Estimated by a model fitted to DFT

At the ML-r2SCAN+rVV10 level, ScAs(100) on a Hf₃Te₂(001) substrate shows an ideal work of separation (W_sep) of 0.56 J m⁻².

According to ML-r2SCAN+rVV10, Pm-3m NdCd(100) on Pm-3m TmMg(100) has an ideal work of separation (W_sep) of 2.74 J m⁻².